Surrogate-model predictions

[ML-predicted hybrid DFT (HSE06)] h-BN, Al-Na pair (AlB–NaB): association energy (positive = bound) for neutral pair from neutral constituents = 1.15 eV